Estimates from a network trained on simulations for materials that may not exist.

CrSnTe3 (2L); ML-r²SCAN+rVV10 (remark: this method failed a lab check); W_sep 0.327 J m⁻²
amorphous Al37Ga34Co29 oxide; ML-r²SCAN+rVV10 (remark: a learned potential made the glass); Young's modulus 123 GPa
Pt3AlB (P-62m); ML-DFT (r2SCAN); estimated bandgap 0.00 eV
NaAg3S2 (Fd-3m), Yb_Ag, defect formation energy minimized over growth conditions; ML-r²SCAN with HSE06 band edges (remark: further charges may be stable); formation energy (E_F = E_g/2) 1.18 eV
Ba2SrTe3 (P-3m1), temperature: 300; ML-r²SCAN+rVV10; isotopically pure average lattice thermal conductivity at room temperature (r2SCAN, BTE) 5.9 W m-1 K-1
a-S-Ge-Ta (23 at.% Ge and 12 at.% Ta, balance S); an ML model of a learned potential; density (d) 3.23 g/cm3
InP/InxAl1−xAs (x = 0.3125) interface grown on GaSb(001); ML-HSE06 + SOC (remark: this method failed a lab check); barrier height for holes going from InP to In0.3125Al0.6875As -0.15 eV
AcPrTlCd2(1 3 1) (Fmm2); ML-DFT (r2SCAN); work function Φ 3.34 eV
F-43m CdTe(110)/P6/mmm YCu5(10-10) stack; ML-r²SCAN+rVV10 (remark: this method failed a lab check); ideal work of separation 1.62 J m⁻²
BaB2Se6 (Cmce), F_Se; ML-r²SCAN with HSE06 band edges (remark: further charges may be stable); (-/0) CTL above the VBM 0.86 eV
Zr2AgAu (I-43m); ML-DFT (r2SCAN); intraband plasma frequency 3.60 eV
Al(001) on KCl(001) (rock salt structure); ML-r²SCAN+rVV10 with HSE06 band edges; n-type Schottky barrier height 3.18 eV
P-43m Cu3TaSe4(100) on Cmc21 Zn2PN3(100); ML-r²SCAN+rVV10 (remark: this method failed a lab check); ideal work of separation 0.90 J m⁻²
LiMgP(0 1 0) (Pbam); ML-DFT (r2SCAN); surface energy γ 0.78 J m⁻²
NiRuZnGa (F-43m), (100) surface; ML-DFT (r2SCAN); surface energy γ 2.31 J m⁻²
InxGa1−xP (x = 0.8125)/In0.1875Ga0.8125As0.375Sb0.625 interface grown on InSb(001); ML-HSE06 + SOC (remark: this method failed a lab check); barrier height for holes going from In0.8125Ga0.1875P to In0.1875Ga0.8125As0.375Sb0.625 -0.47 eV